| Crystal | Symmetry | System | Functional | Result |
|---|---|---|---|---|
| NaCs2PaS4 | P-4, No. 81 | - | ML-HSE06 hybrid DFT | estimated bandgap 2.81 eV |
| BaPdO3 | P63mc | (21-30) surface, from the bulk band edges | ML-HSE06 hybrid DFT | ionization energy 6.25 eV |